Estimates, from a fitted model

For each compound: ML-estimated in-plane lattice constant [Å]; ML-estimated coefficient of linear thermal expansion [ppm/°C]
P$\bar{3}$m1 BeZn$_2$P$_2$ is 3.918 11.9
Fm-3m YbAlRu2 is 6.098 10.4
P$\bar{6}$m2 LaGe$_6$As$_4$ is 8.20 12.5
Fm$\bar{3}$m LiCo$_2$Si is 5.467 11.6
P63/mcm HfCo3Bi5 is 8.40 14.8
Fm$\bar{3}$m DyInMg$_2$ is 7.04 17.8
P6$_3$/mmc Li$_2$Ba$_6$Cr$_2$Ru$_2$O$_{17}$ is 5.768 14.5
Fm$\bar{3}$m TiSiNi$_2$ is 5.899 12.5